Machine-learning estimates for possibly hypothetical materials:

Formula, Symmetry, System, Theory, Result
K3Fe2GaO6(10-1) slab, P21, from the bulk band edges, ML-DFT (r2SCAN), VBM depth below vacuum 4.4 eV
Pb7Cl2F12, F-43m, -, ML-DFT (r2SCAN), shear modulus G 18 GPa